Estimates, from a fitted model

Columns: ML-estimated energy gap [eV]; ML-estimated rigidity modulus [GPa]
Si0.47Sn0.53Cu2S3, 1.47 29.9
Gd0.8Al0.2RuO4, 0.81 65
Hg0.94SeZn0.06, 0.51 15.3
Be2CdAs2 (Cmc21), 1.14 40.1
Gd2GeCl2, 0.44 21.5
PbTe0.5Se0.35S0.045O0.105, 0.39 23.9
Tm2S2.88Se0.12, 2.71 34.9
Cu1.92Zn0.98Ge0.18Si0.2125As0.6375Se4, 1.36 25.0